Output of a DFT surrogate for possibly hypothetical materials (not first-principles results).

At the ML-r²SCAN level, Fe in Cu at 500 K shows a segregation free energy at grain boundaries (ΔF_seg) of -0.15 eV.
At the ML-r²SCAN level, silver containing dissolved antimony at 500 kelvin shows a segregation free energy at grain boundaries (ΔF_seg) of -0.18 eV.
At the ML-r²SCAN level, iridium containing dissolved zinc at 650 kelvin shows a segregation free energy at grain boundaries (ΔF_seg) of -0.31 eV.
According to ML-r²SCAN, Ba in Ta at 550 K has a segregation free energy at grain boundaries (ΔF_seg) of -1.70 eV.